A fitted model's guesses for possibly hypothetical materials (not first-principles results).

* monoclinic Ba3Sr3Sc6Ge8 [P2/m, no. 10]: ML-r2SCAN bulk elastic modulus 45.7 GPa
* triclinic AgMnF3 [P-1, no. 2]: ML-r²SCAN+U rigidity modulus 15.3 GPa
* Y7Au5 [C2/m], (010) surface: ML-r2SCAN WF 3.21 eV
* tetragonal CrPt12Sn3 [P4/mmm, no. 123]: ML-r2SCAN enthalpy of formation -0.36 eV/atom
* monoclinic Sr3Mg4Be2N6 [P2/c, no. 13]: ML-r2SCAN static dielectric constant ε_0 16.7
* orthorhombic Hg3Zn2TeSe4 [Imm2, no. 44]: ML-r²SCAN+rVV10 bare plasma frequency ω_pl 0.77 eV
* Ti2F3 [I4/mmm]: ML-r²SCAN+rVV10 estimated VBM–CBM gap 0.00 eV
* Ti0.77Zr0.23 metallic glass: ML-r2SCAN (remark: a learned potential made the glass) mass density 5.15 g/cm³
* Pd(100)/ML ZrS2 contact: ML-r²SCAN+rVV10 with HSE06 band edges (remark: this method failed a lab check) electron injection barrier 0.63 eV
* rhombohedral HeB12 [R-3m, no. 166]: ML-r2SCAN α_V/3 at room temperature 3.4 ppm/°C
* PdSn3/InAlAs2(110) interface: ML-r2SCAN interfacial energy per unit area (γ_int) 0.58 J/m2
* orthorhombic Mg8ScZn2H3Ir7 [Cmcm, no. 63], (130) facet: ML-RPBE surface energy 1.13 J/m2
* orthorhombic MnPF4 [C2221, no. 20]: ML-r2SCAN κ_L (avg., isotopically pure, 300 K, r2SCAN-BTE) 1.38 W m-1 K-1
* orthorhombic Gd2TiO5, nitrogen on the oxygen site (N_O): ML-HSE06 (remark: further charges may be stable) (−/0) charge transition level above the VBM 2.08 eV
* triclinic FeV(AsO4)2(OH)2 [P-1, no. 2]: ML-r²SCAN+U hole effective mass m_h* 6.4 mₑ
* amorphous Si78Cr12H6O4 at 2.484 g/cm³: ML-r²SCAN+rVV10 (remark: a learned potential made the glass) Young modulus 125 GPa
* amorphous Fe71Co17B12: ML-r2SCAN (remark: a learned potential made the glass) formation energy E_f 0.06 eV/atom
* Sr4Be2Cl6O3 [C2]: ML-r²SCAN+rVV10 (remark: without LO-TO splitting) top zone-centre optical mode 1035 1/cm
* Pt3In/InGaP2(001) interface: ML-r2SCAN interfacial energy per unit area (γ_int) 0.08 J/m2
* NiZn3 [R3]: ML-r2SCAN resistivity ρ at 300 K 17.3 μΩ cm
* triclinic Mn3V2ZnSn4O18 [P-1, no. 2]: ML-r²SCAN+U+rVV10 estimated VBM–CBM gap 0.87 eV
* bcc columbium, dilute-limit Hf incorporation: ML-r2SCAN ΔH_sol (elemental solute reference) 0.28 eV
* a-Se0.6Te0.19Si0.16Ge0.05: ML-r²SCAN+D3 (remark: a learned potential made the glass) estimated electronic band gap ignoring tail states 1.57 eV
* KCd2Ag2BiCl10 [I-42m], (112) surface: ML-r²SCAN+rVV10 valence band maximum below the vacuum level 6.58 eV
* cubic TiW(100) [bcc (100)] covered by rhombohedral Ti8C5(01-12): ML-r²SCAN+rVV10 (remark: this method failed a lab check) work of separation W_sep 5.07 J/m2
* trigonal La12BiMg3Al5Se27 [P3, no. 143], neutral selenium vacancy (V_Se), Se-rich growth conditions: ML-r2SCAN energy of formation 3.42 eV
* orthorhombic MgBeTi2V2O8 [Cmc21, no. 36]: ML-r²SCAN+U conduction-band effective mass 5.9 mₑ
* monoclinic In10SnS14 [Pm, no. 6], tin on the sulfur site (Sn_S): ML-HSE06 (remark: further charges may be stable) (0/+) charge transition level above the VBM 1.09 eV
* orthorhombic La2Sn3Ge5 [Ibam, no. 72]: ML-r2SCAN estimated VBM–CBM gap 0.00 eV
* CaMn2 [Ama2]: ML-r2SCAN estimated VBM–CBM gap 0.00 eV
* a-La0.77Al0.2Zr0.03O1.52: ML-r²SCAN+rVV10 (remark: a learned potential made the glass) Young modulus 84 GPa
* Zr6O2N [P42/mnm], neutral N vacancy, N-rich: ML-r2SCAN energy of formation 3.91 eV